Estimated by a model fitted to DFT

| Formula | Symmetry | System | Theory | Result |
|---|---|---|---|---|
| cubic calcium fluoride | - | complex formed by the calcium vacancy and a substitutional gallium impurity at the fluorine site (V(Ca)–Ga(F)) | ML-HSE06 | pairing energy (Ga(F) (q = +4) + V(Ca) (q = -1) ⇌ (Ga(F)–V(Ca)) (q = +3), positive = bound) 4.58 eV |
| α-gallium nitride | - | complex formed by a substitutional selenium impurity at the nitrogen site and a substitutional oxygen impurity at the nitrogen site (Se(N)–O(N)) | ML-estimated HSE06 | pairing energy (neutral defects, positive = bound) -0.29 eV |
| monoclinic zirconium dioxide | - | complex formed by a substitutional copper impurity at the zirconium site and a substitutional carbon impurity at the oxygen site (Cu(Zr)–C(O)) | ML-predicted HSE06 | pairing energy (C(O) (q = +3) + Cu(Zr) (q = -2) ⇌ (C(O)–Cu(Zr)) (q = +1), positive = bound) 4.35 eV |
| alpha-quartz silica | - | complex formed by a carbon interstitial and a substitutional carbon impurity at the oxygen site (Cᵢ–C(O)) | ML-HSE06 | pairing energy (C(O) (q = -2) + Cᵢ (q = -2) ⇌ (C(O)–Cᵢ) (q = -4), positive = bound) -1.51 eV |
| 4H-silicon carbide | - | complex formed by a lithium interstitial and a substitutional phosphorus impurity at the carbon site (Liᵢ–P(C)) | estimated HSE06 | pairing energy (P(C) (q = +1) + Liᵢ (q = -1) ⇌ (P(C)–Liᵢ) (q = 0), positive = bound) 0.9 eV |
| diamond cubic Si | Fd-3m | interstitial Be next to interstitial Fe | ML-predicted HSE06 | pairing energy (neutral defects, positive = bound) 0.63 eV |
| rhombohedral LAO | R3̄c, #167 | complex formed by a substitutional phosphorus impurity at the oxygen site and a substitutional iron impurity at the lanthanum site (P(O)–Fe(La)) | ML-HSE06 | pairing energy (Fe(La) (q = 0) + P(O) (q = +2) ⇌ (Fe(La)–P(O)) (q = +2), positive = bound) 2.15 eV |
| wurtzite beryllium oxide | P6₃mc, #186 | complex formed by a substitutional carbon impurity at the beryllium site and a substitutional boron impurity at the beryllium site (C(Be)–B(Be)) | ML-HSE06 | pairing energy (B(Be) (q = +1) + C(Be) (q = +2) ⇌ (B(Be)–C(Be)) (q = +3), positive = bound) -1.03 eV |
| monoclinic hafnia | P2₁/c, #14 | complex formed by a chromium interstitial and a substitutional scandium impurity at the hafnium site (Crᵢ–Sc(Hf)) | surrogate HSE06 | pairing energy (Sc(Hf) (q = -1) + Crᵢ (q = +3) ⇌ (Sc(Hf)–Crᵢ) (q = +2), positive = bound) 1.12 eV |
| zinc-blende InP | F-43m | B on In's site next to Zn on In's site | ML-predicted HSE06 | pairing energy (neutral defects, positive = bound) -0.05 eV |
| zinc-blende CdTe | F-43m | F on Te's site next to W on Cd's site | ML-estimated HSE06 | pairing energy (F(Te) (q = +1) + W(Cd) (q = 0) ⇌ (F(Te)–W(Cd)) (q = +1), positive = bound) 0.52 eV |
| carbon | Fd3̄m, #227 | complex formed by a substitutional sulfur dopant and a substitutional bismuth dopant (S(C)–Bi(C)) | surrogate HSE06 | pairing energy (Bi(C) (q = -1) + S(C) (q = 0) ⇌ (Bi(C)–S(C)) (q = -1), positive = bound) 2.45 eV |